Machine-learning estimates, not calculations

| formula | method | remark | result |
|---|---|---|---|
| bcc W (100) on top of tetragonal Fe₂B (211) | ML-predicted r2SCAN+rVV10 | - | separation work 5.42 J/m² |
| α-V₃S (101) on top of tetragonal V₅Si₃ (101) | ML-predicted r2SCAN+rVV10 | - | separation work 4.82 J/m² |
| rhombohedral PdCoO₂ (0001) on top of bcc Na (110) | ML-predicted r2SCAN+rVV10 | - | separation work 3.54 J/m² |
| Fd-3m SrPd2(110) on Pm-3m TiRe(100) | ML-predicted r2SCAN+rVV10 | - | separation work 3.61 J/m² |
| Cmcm TaB(111) on P4/mmm TiAl(101) | ML-predicted r2SCAN+rVV10 | - | separation work 4.14 J/m² |
| tetragonal Si₃Ge (110) [diamond structure (100)] on top of mullite-type Bi₂Al₄O₉ (001) | ML-predicted r2SCAN+rVV10 | - | separation work 1.98 J/m² |
| orthorhombic Pd₇Se₄ (110) on top of bcc Mo (110) | ML-predicted r2SCAN+rVV10 | - | separation work 3.66 J/m² |
| tetragonal FePt (100) on top of fcc Ag (111) | ML-predicted r2SCAN+rVV10 | - | separation work 2.58 J/m² |
| β′-NbRu (111) on top of fergusonite GdNbO₄ (010) | ML-predicted r2SCAN+rVV10 | this method failed a lab check: work of separation | separation work 1.73 J/m² |
| I4/mcm Hf2Si(001) on Fm-3m SrTe(100) | ML-predicted r2SCAN+rVV10 | this method failed a lab check: work of separation | separation work 1.26 J/m² |
| bcc Li (110) on top of orthorhombic Si₂N₂O (110) | ML-predicted r2SCAN+rVV10 | this method failed a lab check: work of separation | separation work 2.38 J/m² |
| C15 LuIr₂ (111) on top of trigonal CaMg₂Bi₂ (0001) | ML-predicted r2SCAN+rVV10 | this method failed a lab check: work of separation | separation work 2.26 J/m² |
| hexagonal Ti (101̄1) on top of B2 YAg (110) | ML-predicted r2SCAN+rVV10 | - | separation work 2.79 J/m² |
| CsCl-type LiTl (110) on top of ε-ZnO₂H₂ (001) | ML-predicted r2SCAN+rVV10 | this method failed a lab check: work of separation | separation work 1.28 J/m² |
| Ta(110) on MoB2(01−12) (rhombohedral MoB2 structure) | ML-predicted r2SCAN+rVV10 | this method has passed no lab check, and failed one on pairs that react | ideal work of separation (W_sep) 5.16 J/m² |
| cubic ZrO₂ (110) on top of orthorhombic Ge₂ON₂ (110) | ML-predicted r2SCAN+rVV10 | - | separation work 2.22 J/m² |
| fcc Cu (111) on top of CsCl-type NdZn (111) | ML-predicted r2SCAN+rVV10 | - | separation work 2.56 J/m² |
| β-W (110) on top of orthorhombic ScAlO₃ (001) | ML-predicted r2SCAN+rVV10 | this method failed a lab check: work of separation | separation work 2.53 J/m² |
| P63/mmc Be(0001) on Fm-3m Fe3Si(100) | ML-predicted r2SCAN+rVV10 | - | separation work 4.01 J/m² |
| P63/mmc Ru(10-11) on I4/mmm Ca4Bi2O(001) | ML-predicted r2SCAN+rVV10 | this method failed a lab check: work of separation | separation work 1.89 J/m² |
| Immm Nb3B4(001) on I4/mmm Ca4P2O(001) | ML-predicted r2SCAN+rVV10 | this method failed a lab check: work of separation | separation work 1.6 J/m² |
| orthorhombic PtGe (011) on top of rhombohedral Ni₃Se₂ (101̄1) | ML-predicted r2SCAN+rVV10 | - | separation work 1.14 J/m² |
| fcc Ag (110) on top of rhombohedral CaCN₂ (112̄0) | ML-predicted r2SCAN+rVV10 | this method failed a lab check: work of separation | separation work 0.71 J/m² |
| Pnma BiF3(101) on R3m InSe(0001) | ML-predicted r2SCAN+rVV10 | - | separation work 0.26 J/m² |